| Crystal | Theory | Work per unit area to rigidly separate the interface [J/m2] |
|---|---|---|
| monolayer BiOI on IrO2(110) | ML-r²SCAN+rVV10 | 0.72 |